Compound, Method, Remark, Result
"GaSb0.5As0.5/Ga0.875Al0.125As heterostructure, coherently strained to (001)-oriented Al0.25Ga0.75As", ML-HSE06+SOC, this method failed a lab check, CBO (Al0.125Ga0.875As − GaAs0.5Sb0.5) -0.12 eV
"Ga0.1875In0.8125As/CdTe0.375S0.625 heterostructure, coherently strained to (001)-oriented GaSb", ML-HSE06+SOC, this method failed a lab check, CBO (CdS0.625Te0.375 − In0.8125Ga0.1875As) 0.51 eV
"In0.3125Ga0.6875As0.1875Sb0.8125/In0.5Al0.5P0.4375Sb0.5625 heterostructure, coherently strained to (001)-oriented GaSb", ML-HSE06+SOC, this method failed a lab check, CBO (In0.5Al0.5P0.4375Sb0.5625 − In0.3125Ga0.6875As0.1875Sb0.8125) 0.49 eV
"Ge/Al0.8125Ga0.1875As0.5625P0.4375 heterostructure, coherently strained to (001)-oriented GaAs", ML-HSE06+SOC, this method failed a lab check, CBO (Al0.8125Ga0.1875As0.5625P0.4375 − Ge) -0.11 eV
"In0.0625Al0.25Ga0.6875N/Ga0.3125Al0.6875N heterostructure, coherently strained to (0001)-oriented GaN", ML-HSE06+SOC, this method failed a lab check, CBO (Al0.6875Ga0.3125N − In0.0625Al0.25Ga0.6875N) 0.73 eV
"AlP0.4375As0.5625/Al0.875In0.125As heterostructure, coherently strained to (001)-oriented GaAs", ML-HSE06+SOC, this method failed a lab check, CBO (In0.125Al0.875As − AlAs0.5625P0.4375) 0.25 eV
"In0.0625Ga0.9375As0.75P0.25/Ga0.6875Al0.3125As heterostructure, coherently strained to (001)-oriented InP", ML-HSE06+SOC, this method failed a lab check, CBO (Al0.3125Ga0.6875As − In0.0625Ga0.9375As0.75P0.25) 0.20 eV
In0.25Al0.75As0.4375P0.5625/MgSe on InP(001), ML-HSE06+SOC, this method failed a lab check, CBO (MgSe − In0.25Al0.75As0.4375P0.5625) 0.34 eV
"AlSb0.1875As0.8125/Ga0.5In0.5P heterostructure, coherently strained to (001)-oriented GaAs", ML-HSE06+SOC, this method failed a lab check, CBO (In0.5Ga0.5P − AlAs0.8125Sb0.1875) 0.11 eV
"AlSb0.375As0.625/Cd0.5625Mg0.4375S0.0625Se0.9375 heterostructure, coherently strained to (001)-oriented GaAs", ML-HSE06+SOC, this method failed a lab check, CBO (Cd0.5625Mg0.4375S0.0625Se0.9375 − AlAs0.625Sb0.375) -0.46 eV
In0.375Al0.25Ga0.375Sb/In0.125Al0.875Sb on InP(001), ML-HSE06+SOC, this method failed a lab check, CBO (In0.125Al0.875Sb − In0.375Al0.25Ga0.375Sb) 0.04 eV
"Ge0.65625Si0.34375/Ge0.53125Si0.46875 heterostructure, coherently strained to (001)-oriented Si0.5Ge0.5", ML-HSE06+SOC, this method failed a lab check, CBO (Si0.46875Ge0.53125 − Si0.34375Ge0.65625) -0.08 eV
"Ga0.6875In0.3125As/In0.4375Ga0.5625As0.875P0.125 heterostructure, coherently strained to (110)-oriented GaAs0.25P0.75", ML-HSE06+SOC, this method failed a lab check, CBO (In0.4375Ga0.5625As0.875P0.125 − In0.3125Ga0.6875As) -0.02 eV
"Al0.9375Ga0.0625As0.8125P0.1875/GaP0.5As0.5 heterostructure, coherently strained to (001)-oriented GaAs", ML-HSE06+SOC, this method failed a lab check, CBO (GaAs0.5P0.5 − Al0.9375Ga0.0625As0.8125P0.1875) 0.23 eV
In0.25Ga0.75As/Zn0.5625Cd0.25Mg0.1875Se on InP(001), ML-HSE06+SOC, this method failed a lab check, CBO (Zn0.5625Cd0.25Mg0.1875Se − In0.25Ga0.75As) 0.42 eV
"Ga0.25In0.75Sb/GaP heterostructure, coherently strained to (110)-oriented InSb", ML-HSE06+SOC, this method failed a lab check, CBO (GaP − In0.75Ga0.25Sb) -0.77 eV